the Zr$_3$Pd$_2$N(201) surface (Cmmm) was studied in ML-LDA, where its work function equals 3.99 eV. Within ML-r²SCAN+rVV10, the La$_5$SnBi$_2$(101) surface (Pnma) is found to have a work function of 3.08 eV. the Ba$_5$Mg$_4$Zn(110) surface (P4/mmm) was studied in ML-r2SCAN, where its work function equals 2.67 eV. The (01-12) surface of PtAl (R-3m) was studied in ML-r2SCAN, where its work function equals 4.67 eV.